Output of a DFT surrogate for real and hypothetical materials:

Q: What does ML-HSE06 hybrid DFT give for Sr4Dy2NiB2O11 in C2/m (remark: 4f levels left out)?
A: The estimated band-gap energy is 4.50 eV.

Q: What does ML-r2SCAN+rVV10 give for a film of W(110) on Hf-terminated SrHfO3(010) (orthorhombic perovskite type) (remark: this method failed a lab check)?
A: The separation work is 1.79 J/m^2.